ZnC2N4 (I-4) was studied in ML-HSE06, where its predicted bandgap energy equals 4.82 eV. Within ML-HSE06, Li5Tc3Mo2Se12S8 (P-4) is found to have a predicted bandgap energy of 1.90 eV. Within ML-HSE06, YMgAgTe3P2S5 (P21/m) is found to have a predicted bandgap energy of 1.20 eV. Within ML-HSE06, Na2CaHgF8 (C2/m) is found to have a predicted bandgap energy of 1.67 eV. BaNd3Y5Tm2O16 (P-4m2) was studied in ML-HSE06 (remark: 4f levels left out), where its predicted bandgap energy equals 5.23 eV. Within ML-HSE06, Ra2U3O11 (Cm) is found to have a predicted bandgap energy of 3.66 eV. Within ML-HSE06, CaMgIn2Sn2N6 (Cm) is found to have a predicted bandgap energy of 1.71 eV. BaTiP2 (P4/n) was studied in ML-HSEsol, where its predicted bandgap energy equals 0.41 eV. Within ML-HSE06, Na5Ag5Br14 (R-3m) is found to have a predicted bandgap energy of 0.00 eV. Within ML-HSE06, Zn9Ag28Pt (R32) is found to have a predicted bandgap energy of 0.00 eV. Within ML-HSE06, YTa4Se8 (P63/mmc) is found to have a predicted bandgap energy of 0.00 eV. CaAg3F6 (Cmmm) was studied in ML-HSE06, where its predicted bandgap energy equals 1.23 eV.